Learned estimates of DFT results for materials that may not exist.

- orthorhombic SrNa<sub>2</sub>SnSe<sub>4</sub> (I222, no. 23): ML-r2SCAN and r2SCAN+rVV10 clamped-ion polarisability 30 Å³ per formula unit
- Cr4CoZn3 (P4/mmm): ML-DFT (r2SCAN) density of states at the Fermi energy 0.41 per eV per atom